Crystal	Space group	System	Functional	Remark	Result
LiCdF3 (2 1 0)	Pm-3m, no. 221	from the bulk band edges	ML-r2SCAN	-	IP 8.01 eV
monoclinic ZnAs2(100) covered by cubic LaMg2(110)	-	-	ML-r2SCAN+rVV10 with HSE06 band edges	this method failed a lab check	Schottky barrier to the conduction band 0.36 eV
Cs2Li4S3	C2/m, no. 12	lithium vacancy	ML-HSE06	further charges may be stable	(0/-1) defect level above the top of the valence band 0.68 eV
amorphous Co66Li25Ti9 oxide	-	-	ML-r2SCAN with HSE06's shift	a learned potential made the glass; this method failed a lab check	predicted Tauc bandgap E_g 3.86 eV
CrGe5In6	Cmmm	-	ML-r2SCAN	-	modulus of rigidity 17.2 GPa
Si0.65Ca0.2Ti0.15O1.8 glass	-	-	ML-r2SCAN+rVV10	a learned potential made the glass	ΔE_f -3.11 eV per atom
In2SnO5	P2_1, no. 4	-	ML-r2SCAN	-	modulus of rigidity 66 GPa
cesium permanganate	Pnma, no. 62	-	ML-r2SCAN	without LO-TO splitting	highest Γ-point phonon frequency 1021 cm-1